ML estimates for known or invented materials

the interface of In0.0625Al0.4375Ga0.5N with Ga0.75Al0.25N, coherently strained to (10−10)-oriented Al0.1875Ga0.8125N was studied in ML-HSE06 + SOC (remark: this method failed a lab check), where its electron barrier from the first layer into the second equals -0.01 eV.
Within ML-HSE06 + SOC, the interface of Ge with Ge0.34375Si0.65625, coherently strained to (001)-oriented GaAs (remark: this method failed a lab check) is found to have an electron barrier from the first layer into the second of -0.42 eV.